# Predictions of a model fitted to DFT for real and hypothetical materials (not simulated directly)

amorphous Si74B26 / ML-r2SCAN (remark: a learned potential made the glass) / mass per unit volume 3.93 g/cc